Estimated by a model fitted to DFT

| Formula | System | Method | Remark | Result |
|---|---|---|---|---|
| 4H-SiC | scandium at the silicon position adjacent to tin at the silicon position | ML-predicted HSE06 | shallow levels aren't counted | (0/-) level relative to the valence band maximum 0.53 eV |
| fcc Ir | migration of the Ga_Ir–V_Ir pair | ML-r²SCAN | - | migration barrier 2.31 eV |